{"compound": "AgMg(110) on BaF2(111) (fluorite structure)", "method": "ML-r2SCAN+rVV10", "remark": "this method failed a lab check", "reversible work per unit area to separate the interface into two free surfaces [J m-2]": 0.6}
{"compound": "ordered MgTe0.125Se0.75S0.125", "space_group": "No. 10", "method": "ML-r2SCAN+rVV10", "effective hole mass [m0]": 0.8}